Estimates, from a fitted model

For each compound: ML-estimated band gap [eV]; ML-estimated bulk modulus K [GPa]; ML-estimated formation enthalpy [eV/atom]
MoS1.27Se0.73 is 1.79 52 -0.9
Ag3RbO2 is 1.78 30.0 -0.52
Ho2GeO4 is 3.73 118 -3.2
Ge0.9Sn0.1S is 1.51 34.1 -0.35
ErIn3O5.76S0.24 is 3.36 166 -2.4
rubidium tin trichloride is 3.45 16.8 -1.6
Ru3NbSr4NO11 is 0.65 144 -2.2
Zr0.9Ti0.1SiO4 is 5.49 219 -3.5
B0.02Ga0.98As is 1.40 76 -0.39
NiCu2Al2Se6 is 0.97 49.1 -0.63
HoBi2Br0.75Cl0.25O4 is 2.43 76 -2.2
Li2SiTe3 (space group Imm2) is 1.67 24.8 -0.65
SnS1.9Se0.1 is 2.06 30.7 -0.52
Al7CsS11 (space group Cmce) is 3.72 32.7 -1.4
SiO1.85F0.15 is 8.64 60 -3.2
Ca0.94Sr0.06MnO3 is 1.48 178 -2.6
Cu2RuO4 is 0.56 162 -0.9
Sn0.92Al0.08O2 is 4.02 214 -2.1
Ga2Cd2S5 is 2.95 53 -0.8
Zn2MoSe0.2Te0.8O7 is 4.06 45.3 -1.7
IrRb2Br6 is 1.49 14.5 -1.2
Sn0.98In0.02Se2 is 1.15 32.3 -0.42
Al0.41Zn0.015In0.015Ga0.56N is 4.13 198 -1.1
Li3P5.6As1.4 is 1.71 29.2 -0.41